Surrogate-model predictions

Formula; Method; Remark; Work per unit area to separate the interface into two free surfaces [J m⁻²]
W(110) [Pm3̄n]/TiNiSn(110) [F4̄3m] interface; estimated r2SCAN+rVV10; this method failed a lab check: work of separation; 4.11